Surrogate-model predictions

## cubic ErSb(100) on top of cubic Ir(110)
ML-predicted r2SCAN+rVV10 results
work of separation (WoS): 3.2 J/m^2